Surrogate-model predictions

When body-centered cubic Nb(110) on top of hexagonal AuSn(10-10) is calculated with ML-r2SCAN+rVV10, the work of separation is 2.9 J/m².